Machine-learning estimates for materials that may not exist (not simulated directly):

With ML-r²SCAN, we obtain for intermetallic Sr$_{4}$ScIn$_{5}$ in P4/mmm, #123 a predicted band gap of 0.0 eV. Calculations on sodium mercury fluoride (NaHg$_{5}$F$_{8}$) in C2, #5 with ML-r²SCAN yield a predicted band gap of 1.7 eV. With ML-r²SCAN, we obtain for CaSr7Co15GaS32 in R3m a predicted band gap of 0.8 eV. With ML-r²SCAN+U, we obtain for Fr2YbF6 in P-1 a predicted band gap of 0.4 eV.